Predictions of a model fitted to DFT for real and hypothetical materials (not first-principles results):

Ag2CdSiTe4 (I-42m, #121), Pt-on-Cd substitution, under the most favorable growth conditions for the defect by ML-r2SCAN+rVV10 with HSE06 band edges (remark: further charges may be stable) -> E_form (EF at midgap) 1.60 eV
Ca6BiB2PtN (C2/m) by ML-r2SCAN meta-GGA -> plasma frequency ωp 2.02 eV
W3ZrSe8 (P-6m2, #187) by ML-DD-r2SCANH with spin-orbit coupling -> estimated E_gap 1.05 eV
Pnma strontium yttrium oxide (100)/P63/mmc molybdenum diselenide (0001) interface, fit 2 by ML-r2SCAN+rVV10 with HSE06 band edges -> ΔEv (SrY2O4 relative to MoSe2) -0.06 eV
In0.125Al0.875As0.9375Sb0.0625/In0.125Ga0.875As on AlP0.8125Sb0.1875(001) by ML-HSE06 + SOC (remark: this method failed a lab check) -> ΔEv (In0.125Al0.875As0.9375Sb0.0625 relative to In0.125Ga0.875As) -0.35 eV
film of copper(111) on cuprous oxide (111) by ML-r2SCAN+rVV10 with HSE06 band edges -> n-type barrier height 0.96 eV
Ba12In3BiAs13 (R-3m, #166) by ML-r2SCAN+rVV10 -> E_f -1.18 eV per atom
melt-quenched amorphous SiMgTaAlOx (Si:Mg:Ta:Al = 51:25:18:6) by an ML model of a learned potential -> dens. 3.55 g/cc
melt-quenched amorphous gallium zinc oxide (Zn/(Ga+Zn) = 0.23) by ML-r2SCAN+rVV10 (remark: a learned potential made the glass) -> Young modulus 106 GPa
interface of In0.0625Ga0.9375Sb with In0.1875Al0.8125As0.5625Sb0.4375, coherently strained to (001)-oriented InAs by ML-HSE06 + SOC (remark: this method failed a lab check) -> ΔEc (In0.1875Al0.8125As0.5625Sb0.4375 relative to In0.0625Ga0.9375Sb) 0.25 eV
quicklime (Fm-3m, #225), interstitial H by ML-r2SCAN with HSE06 band edges (remark: further charges may be stable) -> (+1/0) donor level above the valence band 3.78 eV
melt-quenched amorphous Si-La-B-O-N (cation ratio Si:La:B = 88:7:5, N/(N+O) = 0.5) by ML-r2SCAN+rVV10 (remark: a learned potential made the glass) -> dens. 3.02 g/cc
Ca2Pd3O8 (C2/m, #12) by ML-r2SCAN meta-GGA -> ε_inf 6.35
NaCrTiO4 (P21/c) by ML-r2SCAN meta-GGA -> estimated E_gap 1.93 eV
melt-quenched amorphous TiLaScOx (Ti:La:Sc = 53:30:17) by ML-r2SCAN+rVV10 (remark: a learned potential made the glass) -> per-atom formation energy -3.59 eV per atom
Im-3m lithium(100)/Pnma gadolinium orthogallate (100) by ML-r2SCAN+rVV10 with HSE06 band edges (remark: this method failed a lab check; 4f levels left out) -> n-type barrier height 1.29 eV